Values estimated by a neural network for real and hypothetical materials (not simulated directly).

| Compound | Symmetry | Theory | Mean longitudinal polar phonon [meV] |
|---|---|---|---|
| silver zinc zirconium sulfide Ag2ZnZrS4 | I-4 | ML-DFT (r2SCAN) | 33 |
| tetracalcium phosphate (Ca4O(PO4)2) | - | ML-DFT (r2SCAN) | 56 |
| Rb2Sb2S6 | Immm | ML-r2SCAN+rVV10 and r2SCAN | 21 |
| MgIn2Te2Se2 | C2 | ML-r2SCAN+rVV10 and r2SCAN | 24 |
| magnesium strontium calcium selenide MgSr2CaSe4 | P2/m | ML-r2SCAN+rVV10 and r2SCAN | 28 |
| K7B2H13 | R-3c | ML-r2SCAN+rVV10 and r2SCAN | 56 |
| Sm2Tl4As4S5 | R-3m | ML-r2SCAN+rVV10 and r2SCAN | 18 |
| strontium tungsten oxide Sr2WO5 | Ibam | ML-DFT (r2SCAN) | 58 |
| InB3N4 | P3m1 | ML-DFT (r2SCAN) | 91 |
| ordered Ga0.125Al0.875V3O9 | P-1 | ML-DFT (r2SCAN) | 81 |
| C6H6CaN5 | Pmmn | ML-r2SCAN+rVV10 and r2SCAN | 38 |
| Tl3In2O5(OH)5 | Pm | ML-DFT (r2SCAN) | 54 |